# Neural-network predictions for known or invented materials (not simulated directly)

Sn in the Cu matrix (T = 600 K) was studied in ML-r2SCAN, where its free energy of segregation to grain boundaries equals -0.6 eV.
Within ML-r2SCAN, P in Mo at 800 K is found to have a free energy of segregation to grain boundaries of -1.8 eV.
S in Au at 550 K was studied in ML-r2SCAN, where its free energy of segregation to grain boundaries equals -0.7 eV.
Ta in the Al matrix (T = 400 K) was studied in ML-r2SCAN, where its free energy of segregation to grain boundaries equals -0.3 eV.
Nb in Pt at 750 K was studied in ML-r2SCAN, where its free energy of segregation to grain boundaries equals -0.1 eV.
Within ML-r2SCAN, Bi in Ti at 600 K is found to have a free energy of segregation to grain boundaries of -0.4 eV.
Bi in the Ni matrix (T = 700 K) was studied in ML-r2SCAN, where its free energy of segregation to grain boundaries equals -1.1 eV.
Sb in the Cu matrix (T = 750 K) was studied in ML-r2SCAN, where its free energy of segregation to grain boundaries equals -0.7 eV.
Bi in Pt at 550 K was studied in ML-r2SCAN, where its free energy of segregation to grain boundaries equals -0.7 eV.
Within ML-r2SCAN, Se in Ru at 900 K is found to have a free energy of segregation to grain boundaries of -1.2 eV.
Within ML-r2SCAN, F in Au at 400 K is found to have a free energy of segregation to grain boundaries of -0.5 eV.
Within ML-r2SCAN, F in the Ag matrix (T = 600 K) is found to have a free energy of segregation to grain boundaries of -0.6 eV.
Within ML-r2SCAN, Zn in the Pt matrix (T = 800 K) is found to have a free energy of segregation to grain boundaries of 0.0 eV.
Fe in the Ru matrix (T = 600 K) was studied in ML-r2SCAN, where its free energy of segregation to grain boundaries equals -0.3 eV.
Ti in Ni at 750 K was studied in ML-r2SCAN, where its free energy of segregation to grain boundaries equals -0.4 eV.
Within ML-r2SCAN, P in the Ti matrix (T = 400 K) is found to have a free energy of segregation to grain boundaries of -0.7 eV.
Within ML-r2SCAN, Nb in the Ru matrix (T = 550 K) is found to have a free energy of segregation to grain boundaries of -0.3 eV.
Within ML-r2SCAN, Zr in the Mo matrix (T = 500 K) is found to have a free energy of segregation to grain boundaries of -0.6 eV.
H in the Al matrix (T = 650 K) was studied in ML-r2SCAN, where its free energy of segregation to grain boundaries equals -0.2 eV.
Within ML-r2SCAN, Ca in the Al matrix (T = 800 K) is found to have a free energy of segregation to grain boundaries of -1.1 eV.
Sr in the Ni matrix (T = 650 K) was studied in ML-r2SCAN, where its free energy of segregation to grain boundaries equals -2.2 eV.
Within ML-r2SCAN, Sb in Co at 900 K is found to have a free energy of segregation to grain boundaries of -0.7 eV.
Se in the Ir matrix (T = 500 K) was studied in ML-r2SCAN, where its free energy of segregation to grain boundaries equals -1.4 eV.
Within ML-r2SCAN, Br in the Ta matrix (T = 700 K) is found to have a free energy of segregation to grain boundaries of -1.6 eV.
N in Pt at 650 K was studied in ML-r2SCAN, where its free energy of segregation to grain boundaries equals -0.4 eV.
Within ML-r2SCAN, Cd in W at 850 K is found to have a free energy of segregation to grain boundaries of -1.4 eV.
Within ML-r2SCAN, N in the Mo matrix (T = 600 K) is found to have a free energy of segregation to grain boundaries of -2.1 eV.
vanadium in hexagonal close-packed cobalt at 550 K was studied in ML-r2SCAN, where its free energy of segregation to grain boundaries equals -0.2 eV.
Mn in the Ag matrix (T = 550 K) was studied in ML-r2SCAN, where its free energy of segregation to grain boundaries equals 0.0 eV.
Cd in the Ni matrix (T = 750 K) was studied in ML-r2SCAN, where its free energy of segregation to grain boundaries equals -0.7 eV.
Within ML-r2SCAN, Zn in the Ta matrix (T = 650 K) is found to have a free energy of segregation to grain boundaries of -0.8 eV.
Within ML-r2SCAN, Se in Al at 500 K is found to have a free energy of segregation to grain boundaries of -0.9 eV.